Surrogate-model predictions

When the nearest-neighbour pair of substitutional Ba on the Zr site and Ga occupying one O site in monoclinic ZrO2 is calculated with ML-HSE06, the binding energy of the complex formed via Ba_Zr(-2) + Ga_O(-2) → Ba_Zr–Ga_O(-4) is -0.42 eV.

We ran surrogate HSE06 on a single Se interstitial adjacent to S occupying one Se site in 2H-WSe2 and found that its binding energy for S_Se(0) + Se_i(0) → S_Se–Se_i(0) is 0.16 eV.

We ran ML-predicted HSE06 on Ga on O's site next to N on O's site in θ-Al2O3 and found that its binding energy of the pair in charge state 0 is 2.02 eV.

When a single Sc atom replacing Zn paired with the Ga_Zn substitutional defect at nearest-neighbour distance in wurtzite ZnO is calculated with surrogate HSE06, the binding energy with the Fermi level at mid-gap is -0.46 eV.